Estimated by a model fitted to DFT

| formula | space group | system | theory | remark | result |
|---|---|---|---|---|---|
| quartz-type GeO2 | - | nearest-neighbour pair of a vacancy left by a missing Ge atom and substitutional In on the Ge site | ML-predicted HSE06 | shallow levels aren't counted | (-2/-3) level measured from the valence band maximum 4.54 eV |
| wurtzite GaN | - | extra, interstitial F atom beside C at a N site | ML-predicted HSE06 | shallow levels aren't counted | 0/-1 level relative to the VBM 1.82 eV |
| zinc-blende SiGe | F-43m | P_Ge-S_Si pair, an ordered alloy | ML-HSE06 | shallow levels aren't counted | location of ε(0/-1) above the valence band edge 1.09 eV |
| bixbyite In2O3 | Ia-3 | substitutional Si on the In sublattice beside S replacing an O atom | ML-predicted HSE06 | shallow levels aren't counted | thermodynamic +7/+5 level above the valence band 0.43 eV |